A fitted model's guesses for materials that may not exist (not first-principles results):

compound	symmetry	theory	universal anisotropy index
Zr₂AlRh₃	No. 166	ML-DFT (r2SCAN)	1.15
Ca₂NiMn₃Ga₄	No. 115	ML-DFT (r2SCAN)	0.38
H₁₂AuC₁₁S₃N₅	No. 112	ML-r²SCAN+rVV10	2.32
Au5GeGa	P4/mmm	ML-DFT (r2SCAN)	1.95
Sr₂ZnFeO₃S	No. 129	ML-DFT (r2SCAN)	0.47
Ca₃Ru	No. 123	ML-DFT (r2SCAN)	1.36
YRhRu₃	No. 221	ML-DFT (r2SCAN)	0.47
SiPdTl	No. 189	ML-DFT (r2SCAN)	1.15
SrCoZn	No. 129	ML-DFT (r2SCAN)	2.33
BaAuGaSe₃	No. 103	ML-r²SCAN+rVV10	1.29
TbYTi₂Ge₄	No. 139	ML-DFT (r2SCAN)	0.197
GdBe₁₃	No. 226	ML-DFT (r2SCAN)	0.034
RbAg4Se3	P4/mmm	ML-DFT (r2SCAN)	0.63
VNi₄Pt₄	No. 139	ML-DFT (r2SCAN)	0.47
ZrAuGe	No. 186	ML-DFT (r2SCAN)	0.68
Ta₃Mn₁₀Al₅Ga₁₂	No. 8	ML-DFT (r2SCAN)	0.232
PdYF4	C2/c	ML-DFT (r2SCAN)	1.77
Tb₃GeBr₃	No. 214	ML-r²SCAN+rVV10	0.99
CeNiSn	Pnma	ML-DFT (r2SCAN)	0.58
CaPd₂Zn₃	No. 191	ML-DFT (r2SCAN)	0.111
RhWGaAl	F-43m	ML-DFT (r2SCAN)	1.77
Sr2(Se2O5)(SeO3)	P-1	ML-DFT (r2SCAN)	1.76
Ba₂Zr₇O₁₈	No. 2	ML-DFT (r2SCAN)	0.98
Ba₃Sr₃YZn₂Sn₃	No. 38	ML-DFT (r2SCAN)	0.38
Sr13Zn3SnAs3P9	P21/m	ML-r²SCAN+rVV10	0.249
Ga₈Ni₃Ir₉C₄	No. 6	ML-DFT (r2SCAN)	0.42
LaPt₂Si₂	No. 139	ML-DFT (r2SCAN)	0.84
ZnCN₂	No. 166	ML-DFT (r2SCAN)	10.3
I₂O₅	No. 14	ML-DFT (r2SCAN)	1.37
BaCa2Ga	Cmcm	ML-DFT (r2SCAN)	0.83
LuV₆Au₆	No. 191	ML-DFT (r2SCAN)	0.44
Sc₂MoSi	No. 38	ML-DFT (r2SCAN)	1.14